# Surrogate-model predictions for materials that may not exist (not calculations)

MnNi₂S₃ (No. 44) by ML-r2SCAN → energy of the lowest non-ferromagnetic order relative to the ferromagnetic state 1 meV per magnetic atom